glassy silicon yttrium oxynitride (Si0.95Y0.05O1.747N0.152) was studied in ML-DFT (r2SCAN) (remark: a learned potential made the glass), where its static relative permittivity ε_r equals 4.62.
glassy Ca0.3Si0.28Al0.27Ge0.15O1.57 was studied in ML-DFT (r2SCAN) (remark: a learned potential made the glass), where its static relative permittivity ε_r equals 8.2.
amorphous Se88Mg12 oxynitride with 69% N was studied in ML-DFT (r2SCAN) (remark: a learned potential made the glass), where its static relative permittivity ε_r equals 9.1.
amorphous Si38B27Ge19Al16 oxide was studied in ML-DFT (r2SCAN) (remark: a learned potential made the glass), where its static relative permittivity ε_r equals 4.47.
amorphous P64Hf27Ge9 oxide was studied in ML-DFT (r2SCAN) (remark: a learned potential made the glass), where its static relative permittivity ε_r equals 6.65.
Within ML-DFT (r2SCAN), amorphous Sn58W29Si13 oxide (remark: a learned potential made the glass) is found to have a static relative permittivity ε_r of 11.6.
Within ML-DFT (r2SCAN), amorphous In52La24Ba24 oxide (remark: a learned potential made the glass) is found to have a static relative permittivity ε_r of 17.3.
Within ML-DFT (r2SCAN), glassy Zr0.35H0.29Si0.22N0.14 (2.820 g/cm3) (remark: a learned potential made the glass) is found to have a static relative permittivity ε_r of 18.4.